# Output of a DFT surrogate for possibly hypothetical materials

ML-HSE06 with spin–orbit coupling run on Hg0.5625Zn0.4375S/In0.8125Al0.0625Ga0.125P interface grown on InAs(001) (remark: this method failed a lab check) finished: conduction band offset (In0.8125Al0.0625Ga0.125P relative to Hg0.5625Zn0.4375S) = 0.57 eV
ML-r²SCAN+U run on Be3Mn4Si3O12S [P-43n] finished: mh* = 15.2 m₀
ML-r²SCAN+rVV10 run on fcc Cu (111) covered by rhombohedral NiTiO3 (0001) (remark: this method failed a lab check) finished: work of separation W_sep = 1.46 J/m2
ML-HSE06 hybrid DFT run on Be2O7SrTi2 [I4/mmm] finished: predicted band gap Eg = 3.39 eV
ML-r²SCAN+rVV10 run on MgO6TiW [R3] finished: G-modulus = 81 GPa
ML-r²SCAN+U+rVV10 run on AgAsCl12KV [P6_222] finished: predicted band gap Eg = 0.58 eV
ML-HSE06 with spin–orbit coupling run on In0.1875Al0.6875Ga0.125P/In0.25Al0.75As on GaAs(001) (remark: this method failed a lab check) finished: valence band offset (In0.1875Al0.6875Ga0.125P relative to In0.25Al0.75As) = -0.47 eV
ML-r2SCAN meta-GGA run on palladium containing dissolved fluorine at 600 kelvin finished: free energy of solute segregation to grain boundaries = -0.70 eV